ML-r2SCAN+rVV10 and r2SCAN predicts that orthorhombic ordered MgTe$_{0.75}$Se$_{0.25}$ (space group No. 31) has a maximum longitudinal piezoelectric voltage coefficient of 119 mV m/N. ML-r2SCAN+U predicts that orthorhombic ordered Ba$_{0.5}$Sr$_{0.5}$FeO$_{6}$ (space group No. 58) has a predicted a$_{V}$ (lowest direct gap) of 0.46 eV. ML-DFT-r2SCAN gives tetragonal Ni$_{2}$Pt$_{3}$Zn (space group No. 123) a relative change in magnetic moment per unit volumetric strain, (dM/M)/(dV/V) of 0.82. ML-r2SCAN+rVV10 shifted to the HSE06 gap predicts that orthorhombic PdRb$_{2}$S$_{4}$W (space group No. 70) has a predicted energy difference ΔE (absorption onset minus band gap) of 0.211 eV. ML-DFT-r2SCAN gives orthorhombic As$_{3}$InP$_{4}$ (space group No. 36) a hole polaron effective mass of 0.53 m₀. ML-DFT-r2SCAN gives Ru6NiPt5 (space group P6/mmm) a mass density of 15.9 g/cm^3. ML-DFT-r2SCAN predicts that tetragonal Mn$_{3}$NaZn (space group No. 107) has a formation energy with SOC of 0.07 eV atom⁻¹. ML-DFT-r2SCAN gives tetragonal AsF$_{5}$NaORb$_{2}$ (space group No. 107) a m$_{e}$* along c of 6.8 m₀.